Surrogate-model predictions

[estimated r2SCAN+rVV10] ε-Ni3N(0001) grown on trigonal Ag2BaS2(0001) (remark: this method failed a lab check: work of separation): work of separation = 1.58 J/m²
[estimated r2SCAN+rVV10] face-centered cubic gold(110) grown on orthorhombic Nb2B3(111): work of separation = 2.95 J/m²
[estimated r2SCAN+rVV10] cubic TiRu(110) grown on tetragonal titanium trialuminide (112): work of separation = 4.33 J/m²
[estimated r2SCAN+rVV10] cubic indium antimonide (110) grown on orthorhombic CsS(101): work of separation = 0.27 J/m²